amorphous Al42La40Ba18 oxynitride with 32% N
functional: ML-r²SCAN+rVV10
remark: a learned potential made the glass
mass density (ρ): 5.10 g/cc

ordered Ga0.25Al0.75N (P-43m), silicon on the gallium site
functional: ML-r²SCAN with HSE06 band edges
remark: further charges may be stable
E(0/+) - E_VBM: 4.58 eV

AlGaInSb3 (Imm2)
functional: ML-r²SCAN and r²SCAN+rVV10
total (electronic + ionic) dielectric constant: 14.8

LaSbOTe2 (P4/nmm)
functional: ML-r²SCAN+rVV10
predicted Eg: 0.05 eV

Gd4HfN5 (C2), (20-3) face
functional: ML-DFT (r2SCAN)
γ_surf: 1.20 J/m^2

MgMo2N4Zn (Pm)
functional: ML-DFT (r2SCAN)
predicted Eg: 0.32 eV

FeLi4O6Sb (P-1), (201) face, from the bulk band edges
functional: ML-r²SCAN+U
ionization energy: 5.96 eV

CaCs2Sb2Sr (P-4m2)
functional: ML-r²SCAN+rVV10
electron effective mass m*: 0.35 mₑ

As3SbZn3 (Pbam)
functional: ML-DFT (r2SCAN)
directionally averaged lattice thermal conductivity κl at room temperature for a monoisotopic composition (Peierls–Boltzmann equation, r2SCAN): 2.03 W m-1 K-1

MgO12P3SrTi (R3)
functional: ML-r²SCAN+U
K0: 84 GPa

YGe on F-terminated diamond(111)
functional: ML-DFT (r2SCAN)
areal energy density of the interface: -5.63 J/m^2

As2BiCaRh5 (P4/mmm)
functional: ML-DFT (r2SCAN)
free-carrier plasma frequency: 3.44 eV

Ba2FeN7Zr7 (Pmmm)
functional: ML-DFT (r2SCAN)
free-carrier plasma frequency: 2.61 eV

AlV2W2 (C2/m), (11-2) face
functional: ML-DFT (r2SCAN)
electron work function: 4.79 eV

amorphous SiO2/HfO2 with an oxide layer of 75% Ca and 25% Sn
functional: ML-DFT (r2SCAN)
remark: a learned potential made the glass; this method failed a lab check; the HfO2 is largely crystalline
change in threshold voltage: -0.691 V

Cu3Si23 (Pm-3n)
functional: ML-hybrid DFT (HSE06)
predicted Eg: 0.00 eV